1. hexagonal FePt2 [P-62m]: ML-r2SCAN Drude plasma frequency 5.07 eV
2. orthorhombic La2Al [Pnma]: ML-r2SCAN Drude plasma frequency 2.43 eV